This document contains no calculations or measurements, only machine-learned estimates of what each named method would give. Some random noise has been added.

The ML-estimated HSE06 value of the pair binding energy for neutral defects (positive = bound) for Bi on Si's site next to Te on Si's site in diamond cubic Si (Fd-3m) is 0.32 eV.
The ML-estimated HSE06 functional places the interstitial trapping energy for the BiV cluster in diamond-cubic Ge with an interstitial Ni atom attached (remark: all defects neutral) at 2.4 eV.
The binding energy (positive means attraction) for neutral defects for the complex formed by substitutional Co and substitutional Mg in diamond cubic silicon (Fd-3m), according to ML-estimated HSE06, is 1.3 eV.
Turning to the In–Bi complex (InSi–BiSi) in diamond cubic Si, the ML-estimated HSE06 binding energy for neutral pair from neutral constituents (> 0 is attractive) amounts to 1.86 eV.
Checked the ML-estimated HSE06 pairing energy (positive = bound) for neutral pair from neutral constituents for the Sn-Cl pair (Sn_Si–Cl_i) in Si (silicon) and got -0.5 eV.
Density functional theory with ML-estimated HSE06 puts the trapping energy (energy released when the neutral cluster binds one more neutral interstitial) for diamond-cubic Ge (Fd-3m) containing interstitial B attached to the SbV complex at 5.28 eV.
Turning to the Fe_Si–Se_Si complex in zincblende Si0.5Ge0.5 (an ordered alloy), the ML-estimated HSE06 association energy (energy cost of separating the pair) for neutral pair from neutral constituents amounts to about 1.67 eV.
Within ML-estimated HSE06, the interstitial-to-cluster binding energy for a cluster of three S substituted next to a vacancy in Si with interstitial vanadium attached (remark: all defects neutral) comes to 1.50 eV.
For the binding energy (positive if they attract) (between neutral defects) of Ga on Si's site next to interstitial Ta in zinc-blende SiGe (F-43m, an ordered alloy), ML-estimated HSE06 yields 1.15 eV.
We report the ML-estimated HSE06 interstitial-to-cluster binding energy for the defect in diamond cubic Si made by adding Au at an interstitial site to the vacancy-dopant cluster NV (remark: all defects neutral) as about 5.0 eV.
